Q: What does ML-r²SCAN with HSE06's shift give for non-crystalline 57.5B2O3-42.5WO3 (mol%) (remark: a learned potential made the glass; this method failed a lab check)?
A: The estimated Tauc gap energy E_T is 4.51 eV.

Q: What does ML-r²SCAN+rVV10 give for Pbam Y4C5(110) on Pbcn BiVO4(010) (remark: this method failed a lab check)?
A: The work per unit area to separate the interface into two free surfaces is 1.79 J/m2.

Q: What does ML-r²SCAN+rVV10 give for Hf2Ti4V3Si4Ge2 [P4/mbm]?
A: The shear modulus is 111 GPa.

Q: What does ML-r²SCAN+rVV10 give for the Al(111)/single-layer MoSSe (Se side down) junction?
A: The unrelaxed separation energy per unit area is 0.41 J/m2.

Task: estimate the ML-r²SCAN+rVV10 with HSE06 band edges result for a R-3m Bi(0001) contact on Pnma Ba3GeO(010) (remark: this method failed a lab check).
Answer: electron barrier height 0.54 eV

Q: What does ML-r²SCAN+rVV10 give for PtGeO4 [C2/m] (at 300 K)?
A: The lattice thermal conductivity without isotope scattering is 62 W/(m K).

Q: What does ML-r2SCAN give for a (10-10) slab of In1 Ni1 Tb1 [P-62m, no. 189]?
A: The surface energy σ is 1.39 J/m2.

Q: What does ML-r²SCAN+rVV10 give for P-6m2 WC(11-20) covered by P4/mmm BaNb4O6(001), fit 3 (remark: this method failed a lab check)?
A: The work per unit area to separate the interface into two free surfaces is 2.43 J/m2.

Q: What does ML-r²SCAN+rVV10 give for monolayer WSe2 on NiTe2?
A: The unrelaxed separation energy per unit area is 0.30 J/m2.

Task: estimate the ML-r2SCAN result for In8 Pt6 Sc1 [R-3, no. 148].
Answer: intrinsic resistivity at 300 K 13.2 micro-ohm cm

Task: estimate the ML-GW (G0W0@r²SCAN) result for Hg1 Rb2 Sn1 Te4 [I-42m, no. 121].
Answer: estimated band gap 1.62 eV

Task: estimate the ML-r²SCAN+rVV10 result for non-crystalline 38.9Al2O3-41.3HfO2-19.8Ta2O5 (mol%) (remark: a learned potential made the glass).
Answer: formation energy -3.30 eV/atom

Task: estimate the ML-r²SCAN+U result for a (201) slab of Ge2 Mn5 O20 Ti3 [P2/m, no. 10] (from the bulk band edges).
Answer: E_vac − E_VBM 7.51 eV

Task: estimate the ML-r2SCAN result for a stack with a mixed oxide of molybdenum (75%) and lutetium (25%) between amorphous SiO2 and amorphous HfO2 (remark: a learned potential made the glass; this method failed a lab check; the HfO2 is largely crystalline).
Answer: threshold voltage shift -0.166 V

Q: What does ML-r²SCAN+U+rVV10 and HSE06 give for Ba4 Co1 O10 Ti2 [P2_1, no. 4]?
A: The ε(0) is 20.6.

Q: What does ML-r²SCAN+rVV10 give for F7 Ga1 Hf1 [Pca2_1, no. 29]?
A: The shear modulus is 48.3 GPa.

Task: estimate the ML-r2SCAN result for Al1 Na1 P14 [Imma, no. 74].
Answer: CBM effective mass 1.07 mₑ

Q: What does ML-RPBE give for the (10-14) surface of Ta16S31 [R3m]?
A: The H adsorption energy (RPBE) is -0.40 eV.

Q: What does ML-HSE06 give for a (40-1) slab of Ba2 Na1 Np1 O6 [C2/m, no. 12] (from the bulk band edges)?
A: The E_vac − E_VBM is 6.27 eV.

Q: What does ML-r²SCAN+rVV10 give for non-crystalline 69.1SiO2-24.5ZnO-6.4Al2O3 (mol%) (remark: a learned potential made the glass)?
A: The density ρ is 2.80 g/cc.

Task: estimate the ML-r2SCAN result for La1 Nb1 O6 Sr2 [C2/m, no. 12].
Answer: effective mass of holes 3.3 mₑ

Task: estimate the ML-r²SCAN+rVV10 result for Br6 H8 N2 Sn1 [Fm-3m, no. 225].
Answer: effective mass of holes 1.80 mₑ

Task: estimate the ML-r²SCAN+rVV10 result for the Mo(111)/single-layer arsenene junction.
Answer: unrelaxed separation energy per unit area 4.41 J/m2

Q: What does ML-r²SCAN+rVV10 with HSE06 band edges give for an Im-3m Mo(110) contact on Fm-3m PbS(111) (remark: this method failed a lab check)?
A: The electron barrier height is -0.25 eV.